Estimated by a model fitted to DFT

ML-estimated HSE06 gives the Na_i-Si_Ga complex in GaP (remark: shallow levels aren't counted) a transition level above valence band (+2/0) of 2.08 eV.